Machine-learning estimates, not calculations

Crystal & Functional & Remark & Work of separation [J/m²] \\
\hline
LaGaO$_3$(120) covered by Ba(110) & ML-predicted r2SCAN+rVV10 & this method failed a lab check: a work of adhesion's change between two substrates & 1.6 \\